Machine-learning estimates, not calculations

Formula, Method, Remark, Ideal work of separation [J m⁻²]
P42/mnm NiF2(110) on F-43m AlP(110), estimated r2SCAN+rVV10, -, 1.21
FeB-type ZrGe(110)/cubic AlP(110), estimated r2SCAN+rVV10, this method failed a lab check: work of separation, 1.48
hexagonal Nb4AlC3(0001)/cubic ZnSe(111)B, estimated r2SCAN+rVV10, this method failed a lab check: work of separation, 2.76
P-62m TaN(11-20) on Pm-3m ThRh3(100), estimated r2SCAN+rVV10, -, 3.42